Estimated by a model fitted to DFT

When a pair made of substitutional arsenic on the oxygen site and a native oxygen interstitial in β-Ga2O3 is calculated with ML-predicted hybrid DFT (HSE06), the complex binding energy for As_O^- + O_i^0 → (As_O-O_i)^- (energy released on pairing) is 0.85 eV. We ran surrogate hybrid DFT (HSE06) on rhenium diffusing interstitially in bixbyite In2O3 (q = +4) and found that its migration barrier is 1.82 eV.